Estimated by a model fitted to DFT

ML-estimated HSE06 predicts that a single Sc atom replacing Ga next to the Fe_i defect in zinc-blende GaAs (F-43m) (remark: shallow levels aren't counted) has an energy of the +1/0 transition below the conduction band bottom of 0.6 eV.
ML-HSE06 gives a complex of Hf on the Si sublattice and a single Li interstitial at nearest-neighbour separation in β-Si3N4 (remark: shallow levels aren't counted) a E_C − ε(+1/0) of 1.91 eV.
estimated HSE06 predicts that the Fe-on-Ga substitution paired with an interstitial Mn atom at nearest-neighbour distance in wurtzite GaN (remark: shallow levels aren't counted) has a +3/+2 transition level relative to the CBM (downward) of 3.04 eV.
ML-predicted HSE06 gives a single C vacancy immediately neighbouring the Ag_Si substitutional defect in 4H-SiC (P63mc) (remark: shallow levels aren't counted) an energy of the -2/-3 transition below the conduction band bottom of 0 eV.
ML-HSE06 predicts that a vacancy of Hf next to a vacancy of Hf in ferroelectric orthorhombic HfO2 (remark: shallow levels aren't counted) has a E_C − ε(-2/-4) of 3.95 eV.
surrogate HSE06 gives Ga on W's site next to Mn on W's site in 2H-WSe2 (P63/mmc) (remark: shallow levels aren't counted) a distance of the 0/-1 level below the conduction band of 1.1 eV.
surrogate HSE06 gives the Be_i defect paired with substitutional Fe on the Ga site at nearest-neighbour distance in beta-Ga2O3 (C2/m) (remark: shallow levels aren't counted) a distance of the +2/+1 level below the conduction band of 1.71 eV.
ML-predicted HSE06 gives an empty Zr lattice site in the first coordination shell of Ge substituting for Hf in HfZrO4 (Pc) (an ordered alloy) (remark: shallow levels aren't counted) a transition level below conduction band (-2/-4) of 3.67 eV.
ML-predicted HSE06 predicts that Sr on Zn's site next to Ti on Zn's site in zinc-blende ZnTe (remark: shallow levels aren't counted) has a depth of the +2/+1 level below the CBM of 1.8 eV.
estimated HSE06 gives the C_i-Ni_i complex in c-Si (remark: shallow levels aren't counted) a transition level below conduction band (+1/0) of 0.96 eV.